Surrogate-model predictions

At the surrogate r2SCAN+rVV10 level, Zr2Ni (110) [I4/mcm] grown on CoSn2 (110) [I4/mcm] shows an interfacial work of separation of 4.16 J/m^2.
According to surrogate r2SCAN+rVV10, SrPd5 (0001) [P6/mmm] grown on ZrRh3 (100) [Pm-3m] has an interfacial work of separation of 4.43 J/m^2.
At the surrogate r2SCAN+rVV10 level, Fe (100) [Im-3m] grown on ZnSe (100) [F-43m] (remark: this method failed a lab check: work of separation) shows an interfacial work of separation of 1.56 J/m^2.
At the surrogate r2SCAN+rVV10 level, Ag3Sn (100) [Pmmn] grown on InP (110) [F-43m] (remark: this method failed a lab check: work of separation) shows an interfacial work of separation of 1.02 J/m^2.
At the surrogate r2SCAN+rVV10 level, MgBe2N2 (0001) [P-3m1] grown on YPO4 (110) [I41/amd] shows an interfacial work of separation of 0.92 J/m^2.
At the surrogate r2SCAN+rVV10 level, AgGaS2 (101) [I-42d] grown on BaCu2O2 (101) [I41/amd] shows an interfacial work of separation of 1.52 J/m^2.
According to surrogate r2SCAN+rVV10, Im-3m Nb(110) on Pm-3n W(100) has an interfacial work of separation of 5.36 J/m^2.
At the surrogate r2SCAN+rVV10 level, TaSi2 (0001) [P6422] grown on ScPt3 (111) [Pm-3m] shows an interfacial work of separation of 4.44 J/m^2.
At the surrogate r2SCAN+rVV10 level, VP (10-10) [P63/mmc] grown on CaCl2 (100) [Pnnm] (remark: this method failed a lab check: work of separation) shows an interfacial work of separation of 0.35 J/m^2.
At the surrogate r2SCAN+rVV10 level, HfH2 (101) [I4/mmm] grown on TeO2 (101) [P41212] (remark: this method failed a lab check: work of separation) shows an interfacial work of separation of 2.05 J/m^2.
According to surrogate r2SCAN+rVV10, CaMg2Sb2 (0001) [P-3m1] grown on K2MgH4 (001) [I4/mmm] has an interfacial work of separation of 0.56 J/m^2.
According to surrogate r2SCAN+rVV10, a Hf (0001)/Ni2Si (210) (Co2Si type) stack (remark: this method has passed no lab check, and failed one on pairs that react) has an interfacial work of separation of 4.38 J/m^2.
According to surrogate r2SCAN+rVV10, MoO2 (001) [P42/mnm] grown on Ba4As2O (001) [I4/mmm] (remark: this method failed a lab check: work of separation) has an interfacial work of separation of 1.69 J/m^2.
At the surrogate r2SCAN+rVV10 level, TaB2 (10-11) [P6/mmm] grown on SnSb2Te4 (0001) [R-3m] (remark: this method failed a lab check: work of separation) shows an interfacial work of separation of 0.76 J/m^2.
At the surrogate r2SCAN+rVV10 level, Bi2OS2 (001) [P4/nmm] grown on Ba2TiO4 (001) [P21/c] shows an interfacial work of separation of 0.55 J/m^2.
According to surrogate r2SCAN+rVV10, a Pd (111)/NiSi (111) (MnP type) stack (remark: this method has passed no lab check, and failed one on pairs that react) has an interfacial work of separation of 4.04 J/m^2.